Predictions of a model fitted to DFT (not calculations).

ML-DD-RSH-CAM run on GaTe (P6_3/mmc, no. 194), antimony dopant on a tellurium site (Sb_{Te}) (remark: further charges may be stable) finished: (0/1-) acceptor level above the valence band = 0.03 eV
ML-r2SCAN meta-GGA run on YGaTiO5 (Pbam, no. 55) finished: predicted energy band gap = 3.49 eV
ML-r2SCAN+rVV10 run on amorphous P25Sb22Ge53 (remark: a learned potential made the glass) finished: formation energy per atom (E_form) = 0.14 eV/atom
ML-B3LYP run on Pb7Ti16PuO48 (C2/m) finished: predicted energy band gap = 2.36 eV
ML-r2SCAN meta-GGA run on Li4PbO4 (P-1, no. 2) finished: static dielectric constant ε0 = 9.5
ML-r2SCAN with HSE06 band edges run on HoTaO4 (R-3c), F on O's site (remark: further charges may be stable; 4f levels left out) finished: (1+/0) donor level above the valence band = 4.69 eV
ML-r2SCAN+rVV10 run on Bi(0001)/ZrO2(101) (tetragonal zirconia type) (remark: this method failed a lab check) finished: separation work = 0.34 J/m^2
ML-r2SCAN meta-GGA run on amorphous La73Si27 oxynitride with 22% N (remark: a learned potential made the glass) finished: static relative permittivity = 22.5
ML-r2SCAN meta-GGA run on PbCd6O8 (Fm-3m, no. 225) finished: formation energy per atom = -1.20 eV/atom
ML-r2SCAN meta-GGA run on Zn3Sr in contact with SiO2 (remark: a learned potential made the glass) finished: unrelaxed W_sep = 1.69 J/m^2
ML-r2SCAN+U and HSE06 run on Rb2Ni2TeO6 (C2/m, no. 12) finished: static dielectric constant ε0 = 8.0
ML-r2SCAN meta-GGA run on La2Pt2Ge (C2/c, no. 15) finished: predicted energy band gap = 0.00 eV